Estimates for ideal, clean interfaces

| Formula | Method | Remark | Work of separation [J/m²] |
|---|---|---|---|
| In(101) [I4/mmm]/ScRh3(100) [Pm-3m] interface | estimated r2SCAN+rVV10 | - | 3.6 |
| YSi2(001) [I4_1/amd]/Sr2Nb5O9(001) [P4/mmm] interface | estimated r2SCAN+rVV10 | - | 1.5 |
| Ni3Sn4(100) [C2/m]/ZnSiN2(010) [Pna2_1] interface | estimated r2SCAN+rVV10 | this method failed a lab check: work of separation | 2.1 |
| Pd2B(010) [Pnnm]/SnO2(110) [P4_2/mnm] interface | estimated r2SCAN+rVV10 | this method failed a lab check: work of separation | 1.7 |
| As(0001) [R-3m]/TmAu(110) [Pm-3m] interface | estimated r2SCAN+rVV10 | - | 1.6 |
| HfPdSn(100) [F-43m]/ZnSnSb2(100) [I-42d] interface | estimated r2SCAN+rVV10 | - | 1.6 |
| TiAlN2(001) [P4/mmm] [rock salt (100)]/CuGaTe2(103) [I-42d] interface | estimated r2SCAN+rVV10 | this method failed a lab check: work of separation | 1.4 |
| Nb5Se4(110) [I4/m]/Pb(100) [Fm-3m] interface | estimated r2SCAN+rVV10 | - | 0.8 |
| Co(111) [Fm-3m]/W(100) [Im-3m] interface | estimated r2SCAN+rVV10 | - | 5 |
| Pm-3m Ni3Si(110) on P-3m1 SrMg2Bi2(0001) | estimated r2SCAN+rVV10 | this method failed a lab check: work of separation | 2.3 |
| Mo2B(101) [I4/mcm]/Ta3AlC2(0001) [P6_3/mmc] interface | estimated r2SCAN+rVV10 | - | 5.5 |
| Pd(001) in contact with Ni2Si(100) | estimated r2SCAN+rVV10 | this method has passed no lab check, and failed one on pairs that react | 3.8 |